Crystal; Symmetry; System; Theory; Remark; Result
rhombohedral CrNb3As6O24; R3, rhombohedral; -; ML-r²SCAN+U and HSE06; -; strongest infrared line 764 cm-1
monoclinic Zn2Pd2Ti3; Pm, monoclinic; -; ML-r²SCAN; -; interband ε2 (3 eV) 13.2
trigonal ZnPtSr6; P-31c, trigonal; -; ML-r²SCAN; -; absorption of a small sphere in water (400 to 700 nm) 60.9 μm²/μm³
monoclinic InScSe3; P21/m, monoclinic; Sc-on-In antisite defect (Sc_In), defect formation energy minimized over growth conditions; ML-r²SCAN+rVV10 with HSE06 band edges; further charges may be stable; formation energy with Fermi level at valence band top (charge +2) 0.87 eV